Estimated by a model fitted to DFT

[estimated r²SCAN+rVV10] hexagonal Zr(10-10) covered by cubic La(111): work of separation per unit area = 2.55 J m⁻²
[estimated r²SCAN+rVV10] tetragonal MoO2(001) covered by cubic ScS(100): work of separation per unit area = 1.78 J m⁻²
[estimated r²SCAN+rVV10] tetragonal Ba2CaWO6(101) covered by α-Ti3AlC2(0001) (remark: this method failed a lab check: work of separation): work of separation per unit area = 0.77 J m⁻²
[estimated r²SCAN+rVV10] rhombohedral AgScO2(01-12) covered by rhombohedral RbSmS2(10-11): work of separation per unit area = 0.63 J m⁻²
[estimated r²SCAN+rVV10] Immm Nb3B4(001) on Fm-3m LiCl(100) (remark: this method failed a lab check: work of separation): work of separation per unit area = 0.45 J m⁻²
[estimated r²SCAN+rVV10] Fd-3m ZrW2(111) on I4/mmm NbPd3(101): work of separation per unit area = 5.36 J m⁻²
[estimated r²SCAN+rVV10] Pu2C3-type Y2C3(100) covered by tetragonal BaNb7O9(001): work of separation per unit area = 1.77 J m⁻²
[estimated r²SCAN+rVV10] hexagonal VB2(10-12) covered by TaN(10-10) (P-6m2): work of separation per unit area = 3.56 J m⁻²
[estimated r²SCAN+rVV10] Pb(001)/HfO2(−111) (baddeleyite structure) (remark: this method failed a lab check: a work of adhesion's change between two substrates): interface separation energy = 0.49 J m⁻²
[estimated r²SCAN+rVV10] cubic LaSe(100) covered by orthorhombic CaTi2O4(001): work of separation per unit area = 1.09 J m⁻²
[estimated r²SCAN+rVV10] Cd(0001)/RhSi(110) (FeSi structure) (remark: this method has passed no lab check, and failed one on pairs that react): interface separation energy = 1.56 J m⁻²
[estimated r²SCAN+rVV10] rhombohedral InF3(01-12) covered by hexagonal Pt2Ge(11-21) (remark: this method failed a lab check: work of separation): work of separation per unit area = 0.79 J m⁻²
[estimated r²SCAN+rVV10] Pmmn CuTe(001) on Fd-3m Ti2C(110): work of separation per unit area = 2.41 J m⁻²
[estimated r²SCAN+rVV10] SiO2(101) (I-42d) covered by hexagonal ZrNi3(10-10) (remark: this method failed a lab check: work of separation): work of separation per unit area = 2.58 J m⁻²
[estimated r²SCAN+rVV10] hexagonal La(0001) covered by tetragonal HfH2(112): work of separation per unit area = 2.37 J m⁻²
[estimated r²SCAN+rVV10] Cd(0001)/Si-terminated La2SiO5(010) (X1 oxyorthosilicate structure) (remark: this method failed a lab check: a work of adhesion's change between two substrates): interface separation energy = 0.43 J m⁻²